Estimated by a model fitted to DFT

formula, symmetry, case, method, result
rutile GeO2, P42/mnm, La on Ge's site next to Mo on Ge's site, ML-estimated HSE06, pairing energy (positive if bound) for La_Ge′ + Mo_Ge•• -> (La_Ge-Mo_Ge)• 1.19 eV
α-Al₂O₃, -, defect pair of C at an interstitial site and H at an interstitial site, estimated HSE06, pairing energy (positive if bound) for Cᵢ′′ + Hᵢ′ -> (Cᵢ-Hᵢ)′′′ 0.21 eV
4H-SiC, P63mc, Cl on C's site next to interstitial Be, ML-predicted HSE06, pairing energy (positive if bound) for Cl_C• + Beᵢ× -> (Cl_C-Beᵢ)• 1.19 eV
rhombohedral perovskite LaAlO₃, -, defect pair of substitutional In on the Al site and C at an interstitial site, estimated HSE06, pairing energy (positive if bound) for In_Al× + Cᵢ′′ -> (In_Al-Cᵢ)′′ 0.24 eV
2H-MoS₂, -, defect pair of substitutional Nb on the Mo site and Be at an interstitial site, surrogate HSE06, pairing energy (positive if bound) for neutral defects 1.66 eV
Si, -, defect pair of a substitutional Au impurity and a substitutional O impurity, ML-HSE06, pairing energy (positive if bound) for Au_Si′ + O_Si× -> (Au_Si-O_Si)′ 1.99 eV
zircon-type HfSiO₄, -, defect pair of substitutional C on the O site and substitutional Cd on the Hf site, ML-HSE06, pairing energy (positive if bound) for C_O•••• + Cd_Hf′′ -> (C_O-Cd_Hf)•• 4.37 eV
c-BN, -, defect pair of substitutional Ta on the B site and C at an interstitial site, ML-HSE06, pairing energy (positive if bound) for Ta_B× + Cᵢ′′ -> (Ta_B-Cᵢ)′′ 2.86 eV
zinc-blende Si₀.₅Ge₀.₅, -, "defect pair of substitutional Ni on the Si site and Na at an interstitial site, ordered alloy phase", ML-HSE06, pairing energy (positive if bound) for Fermi level at the conduction band minimum 0.85 eV
AlN, -, defect pair of substitutional Re on the Al site and substitutional Sc on the Al site, ML-estimated HSE06, pairing energy (positive if bound) for Re_Al••• + Sc_Al× -> (Re_Al-Sc_Al)••• -0.07 eV
β-Si3N4, P63/m, Hf on Si's site next to a vacancy of Si, ML-predicted HSE06, pairing energy (positive if bound) for Hf_Si× + V_Si′′ -> (Hf_Si-V_Si)′′ 1.35 eV
monoclinic HfO₂, -, defect pair of substitutional Ba on the Hf site and substitutional P on the O site, ML-HSE06, pairing energy (positive if bound) for Ba_Hf′′ + P_O• -> (Ba_Hf-P_O)′ 1.73 eV
monoclinic InGaZnO₄, "P2/m, #10", "defect pair of substitutional Al on the In site and substitutional Sn on the Ga site, ordered alloy phase", ML-predicted HSE06, pairing energy (positive if bound) for Fermi level at the conduction band minimum 0.05 eV
ZnO, -, defect pair of substitutional Ag on the Zn site and an O vacancy, ML-estimated HSE06, pairing energy (positive if bound) for Ag_Zn× + V_O•• -> (Ag_Zn-V_O)•• 0.74 eV
baddeleyite (ZrO₂), -, defect pair of substitutional W on the Zr site and K at an interstitial site, ML-HSE06, pairing energy (positive if bound) for Fermi level at the conduction band minimum 0.57 eV
α-quartz SiO2, P3221, Y on Si's site next to interstitial C, ML-estimated HSE06, pairing energy (positive if bound) for Y_Si′ + Cᵢ′′ -> (Y_Si-Cᵢ)′′′ -0.53 eV